These calculated values have been blurred a little, so none is exact

{"compound": "bixbyite In2O3", "system": "diffusion of interstitial Pd, charge state +2, unpaired electrons: 2", "method": "approximate HSE06", "remark": "The lowest form's or the saddle's largest moves, in the smaller cell and then in HSE06, add up to over 0.8 Å, so HSE06's value is less sure; If the spin changes on the way, to 0 unpaired electrons, the barrier in r2SCAN could be as low as 1.35 eV; If the spin changes on the way, to 0 unpaired electrons, the barrier in HSE06 could be as low as 1.25 eV", "three-dimensional migration energy [eV]": 1.17}
{"compound": "InP", "space_group": "F-43m", "system": "Se migration by the vacancy mechanism, zinc-blende, on P's site, paired with a vacancy of P, charge +2", "method": "approximate r²SCAN", "remark": "The guest and the vacancy have formal charges of one sign, so they may repel, and be kept together only by the definition", "three-dimensional migration energy [eV]": 1.9}
{"compound": "Al2O3", "space_group": "C2/m", "system": "Ge migration by the vacancy mechanism, θ-phase, on Al's site, paired with a vacancy of Al, charge -2", "method": "approximate HSE06", "Em along [0 1 0] [eV]": 2.99}
{"compound": "wurtzite BeO", "system": "diffusion of interstitial Ni, charge state 0", "method": "approximate r²SCAN", "(0 0 1) in-plane migration barrier [eV]": 0.34}
{"compound": "zinc-blende ZnSe", "system": "diffusion of interstitial Br, charge state +1", "method": "approximate r²SCAN", "three-dimensional migration energy [eV]": 0.54}
{"compound": "wurtzite AlN", "system": "diffusion of interstitial Hf, charge state +4", "method": "approximate r²SCAN", "remark": "In r2SCAN a form with the displaced host atom further from the guest, or the host further rearranged, lies up to 0.6 eV below the lowest compact form", "(0 0 1) in-plane migration barrier [eV]": 2.21}
{"compound": "hexagonal La2O3", "system": "diffusion of interstitial Cr, charge state +3, unpaired electrons: 3", "method": "approximate r²SCAN", "remark": "The lowest form's or the saddle's largest moves, in the smaller cell and then in HSE06, add up to over 0.8 Å, so HSE06's value is less sure", "(0 0 1) in-plane migration barrier [eV]": 1.65}
{"compound": "zinc-blende CdTe", "system": "diffusion of interstitial Co, charge state +2, unpaired electrons: 3", "method": "approximate r²SCAN", "three-dimensional migration energy [eV]": 0.5}
{"compound": "monoclinic HfO2", "system": "diffusion of interstitial Cu, charge state +1", "method": "approximate HSE06", "(1 0 0) in-plane migration barrier [eV]": 2.13}
{"compound": "α-quartz GeO2", "system": "diffusion of interstitial Cu, charge state +2, unpaired electrons: 1", "method": "approximate r²SCAN", "Em along [0 0 1] [eV]": 0}
{"compound": "Y3Al5O12", "space_group": "Ia-3d", "system": "Pd migration by the interstitial mechanism, garnet, charge 0", "method": "approximate r²SCAN", "three-dimensional migration energy [eV]": 0.69}
{"compound": "TiN", "space_group": "Fm-3m", "system": "Ag migration by the vacancy mechanism, rock-salt, on Ti's site, paired with a vacancy of Ti", "method": "approximate r²SCAN", "three-dimensional migration energy [eV]": 3.18}
{"compound": "zinc-blende BN", "system": "diffusion of interstitial Sb, charge state +3", "method": "approximate HSE06", "remark": "r2SCAN's barrier changed by -0.38 eV from the smaller supercell to the larger, so it may not be converged in the cell's size", "three-dimensional migration energy [eV]": 6.29}
{"compound": "bulk 2H-MoS2", "system": "diffusion of interstitial Sn, charge state 0, unpaired electrons: 2", "method": "approximate r²SCAN", "remark": "r2SCAN's barrier changed by -0.24 eV from the smaller supercell to the larger, so it may not be converged in the cell's size; In r2SCAN, at the lowest form, 2.0 electrons are in levels that lie above the host's conduction edge or under 0.15 eV below it, so they may be the host's, and the defect may not hold this charge there; In r2SCAN, at the highest saddle, 1.0 electrons are in levels that lie above the host's conduction edge or under 0.15 eV below it, so they may be the host's, and the defect may not hold this charge there; If the spin changes on the way, to 0 unpaired electrons, the barrier in r2SCAN could be as low as 0.82 eV", "(0 0 1) in-plane migration barrier [eV]": 0.81}
{"compound": "ordered zinc-blende In0.5Ga0.5As", "system": "diffusion of interstitial C, charge state 0, unpaired electrons: 2", "method": "approximate r²SCAN", "remark": "The search reached its limit of time before it had tried every likely hop, so a lower path is likelier than usual; In r2SCAN, with 0 unpaired electrons, a form that isn't compact lies up to 0.2 eV below the one that the barrier counts from; In r2SCAN, at the highest saddle, a mostly filled level lies 0.22 eV above the host's conduction edge, so with that method's gap the defect may not hold this charge there; In HSE06 the form with 0 unpaired electrons is 0.08 eV lower, and its own barrier is 0.68 eV", "(0 0 1) in-plane migration barrier [eV]": 1.08}
{"compound": "ZnO", "space_group": "P63mc", "system": "Co migration by the interstitial mechanism, wurtzite, charge +2, unpaired electrons: 3", "method": "approximate HSE06", "(0 0 1) in-plane migration barrier [eV]": 0.53}
{"compound": "4H-SiC", "system": "diffusion of the N(Si)-V(Si) complex, charge state -2, unpaired electrons: 1", "method": "approximate HSE06", "(0 0 1) in-plane migration barrier [eV]": 5.91}
{"compound": "Y2O3", "space_group": "Ia-3", "system": "Zn migration by the interstitial mechanism, bixbyite, charge +2", "method": "approximate HSE06", "three-dimensional migration energy [eV]": 0.94}
{"compound": "rock-salt MgO", "system": "diffusion of the Cd(Mg)-V(Mg) complex, charge state -2", "method": "approximate HSE06", "three-dimensional migration energy [eV]": 1.96}
{"compound": "anatase TiO2", "system": "diffusion of interstitial Ni, charge state +2, unpaired electrons: 2", "method": "approximate HSE06", "three-dimensional migration energy [eV]": 0.86}
{"compound": "zircon-type ZrSiO4", "system": "diffusion of interstitial W, charge state +2, unpaired electrons: 2", "method": "approximate HSE06", "remark": "If the spin changes on the way, to 0 unpaired electrons, the barrier in r2SCAN could be as low as 0.99 eV; If the spin changes on the way, to 0 unpaired electrons, the barrier in HSE06 could be as low as 1.05 eV", "Em along [0 0 1] [eV]": 1.68}
{"compound": "ordered crystalline ZnGaInO4", "system": "diffusion of interstitial Co, charge state +2, unpaired electrons: 3", "method": "approximate r²SCAN", "Em along [0 1 0] [eV]": 0.64}
{"compound": "diamond-cubic C", "system": "diffusion of interstitial Mo, charge state 0", "method": "approximate r²SCAN", "remark": "At the highest saddle the closed shell isn't the lowest electronic state", "three-dimensional migration energy [eV]": 4.6}
{"compound": "bulk 2H-WS2", "system": "diffusion of interstitial La, charge state +3", "method": "approximate r²SCAN", "remark": "r2SCAN's barrier changed by -0.44 eV from the smaller supercell to the larger, so it may not be converged in the cell's size", "(0 0 1) in-plane migration barrier [eV]": 2.22}
{"compound": "Ga2O3", "space_group": "C2/m", "system": "N migration by the interstitial mechanism, β-phase, charge +3", "method": "approximate r²SCAN", "Em along [0 1 0] [eV]": 0.43}
{"compound": "α-quartz SiO2", "system": "diffusion of interstitial Fe, charge state +2, unpaired electrons: 4", "method": "approximate r²SCAN", "Em along [0 0 1] [eV]": 0.47}
{"compound": "orthorhombic YF3", "system": "diffusion of interstitial Sn, charge state +4", "method": "approximate HSE06", "Em along [0 1 0] [eV]": 1.16}
{"compound": "C54 TiSi2", "system": "diffusion of the B(Si)-V(Si) complex", "method": "approximate r²SCAN", "Em along [1 1 0] [eV]": 1.42}
{"compound": "Sc2O3", "space_group": "Ia-3", "system": "Cl migration by the interstitial mechanism, bixbyite, charge -1", "method": "approximate HSE06", "remark": "In r2SCAN a form with the displaced host atom further from the guest, or the host further rearranged, lies up to 0.6 eV below the lowest compact form", "three-dimensional migration energy [eV]": 1.49}
{"compound": "GaSb", "space_group": "F-43m", "system": "Hf migration by the interstitial mechanism, zinc-blende, charge +1, unpaired electrons: 3", "method": "approximate r²SCAN", "remark": "If the spin changes on the way, to 1 unpaired electrons, the barrier in r2SCAN could be as low as 1.19 eV", "three-dimensional migration energy [eV]": 1.87}